Machine-learning estimates, not calculations

When Pm-3m FeCo(110) on P63/mmc Be(10-10) is calculated with surrogate r2SCAN+rVV10, the work of separation is 4.33 J/m².
When hexagonal NiAs(10-11) on top of hexagonal Ti2GaC(0001) is calculated with surrogate r2SCAN+rVV10, the work of separation is 4.5 J/m².
When hexagonal TaS2(0001) on top of cubic Cr(111) is calculated with surrogate r2SCAN+rVV10, the work of separation is 2.6 J/m².
When hexagonal Ti3SiC2(0001) on top of cubic Nb(111) is calculated with surrogate r2SCAN+rVV10, the work of separation is 5.14 J/m².
We ran surrogate r2SCAN+rVV10 on Pm-3m TiRe(110) on Cmcm HfSi2(010) and found that its work of separation is 5.1 J/m².
We ran surrogate r2SCAN+rVV10 on tetragonal Nb4O5(100) on top of tetragonal Y2BiO2(101) and found that its work of separation is 2.55 J/m².
We ran surrogate r2SCAN+rVV10 on cubic SrPd2(111) on top of hexagonal Ti(10-11) and found that its work of separation is 2.52 J/m².
When cubic TiRu(100) on top of tetragonal HfO2(001) is calculated with surrogate r2SCAN+rVV10 (remark: this method failed a lab check: work of separation), the work of separation is 2.42 J/m².
When cubic InTe(110) on top of cubic FeRh(110) is calculated with surrogate r2SCAN+rVV10, the work of separation is 2.02 J/m².
We ran surrogate r2SCAN+rVV10 on cubic NbIr3(111) on top of rhombohedral Al2O3(0001) (remark: this method failed a lab check: work of separation) and found that its work of separation is 2.09 J/m².
When hexagonal YCu5(0001) on top of hexagonal KSnAs(10-10) is calculated with surrogate r2SCAN+rVV10 (remark: this method failed a lab check: work of separation), the work of separation is 1.33 J/m².
When cubic AlSb(111)B on top of cubic BaF2(111) is calculated with surrogate r2SCAN+rVV10, the work of separation is 0.64 J/m².
We ran surrogate r2SCAN+rVV10 on P42/mnm Ti2N(110) on Im-3m V(100) and found that its work of separation is 4.5 J/m².
We ran surrogate r2SCAN+rVV10 on orthorhombic ScGe2(010) on top of cubic Ni(111) and found that its work of separation is 3.7 J/m².
When Bi(0001) on TiO2(001) (brookite structure) is calculated with surrogate r2SCAN+rVV10 (remark: this method failed a lab check: a work of adhesion's change between two substrates), the work of separation is 0.32 J/m².
When orthorhombic Cu2MgSiS4(010) on top of cubic CaTe(100) is calculated with surrogate r2SCAN+rVV10, the work of separation is 0.37 J/m².
We ran surrogate r2SCAN+rVV10 on R-3m As(0001) on P63mc GaN(10-10) (remark: this method failed a lab check: work of separation) and found that its work of separation is 0.75 J/m².
We ran surrogate r2SCAN+rVV10 on orthorhombic Cr3C2(100) on top of cubic Ge(110) (remark: this method failed a lab check: work of separation) and found that its work of separation is 3.22 J/m².
We ran surrogate r2SCAN+rVV10 on trigonal Ag2F(10-10) on top of tetragonal ZrSiO4(110) (remark: this method failed a lab check: work of separation) and found that its work of separation is 1.23 J/m².
We ran surrogate r2SCAN+rVV10 on monoclinic NbSb2(20-1) on top of orthorhombic InBr(010) (remark: this method failed a lab check: work of separation) and found that its work of separation is 0.54 J/m².
We ran surrogate r2SCAN+rVV10 on Fm-3m CoSi2(110) on P42/mnm CoGa3(100) and found that its work of separation is 2.58 J/m².
We ran surrogate r2SCAN+rVV10 on monoclinic TaTe2(20-1) on top of tetragonal Ba2PbO4(112) (remark: this method failed a lab check: work of separation) and found that its work of separation is 0.41 J/m².
We ran surrogate r2SCAN+rVV10 on cubic Co2MnSi(110) on top of hexagonal MgB2(10-10) and found that its work of separation is 3.67 J/m².
When CuAu(101)/β-gallia-type Ga2O3(100) is calculated with surrogate r2SCAN+rVV10 (remark: this method failed a lab check: a work of adhesion's change between two substrates), the work of separation is 0.81 J/m².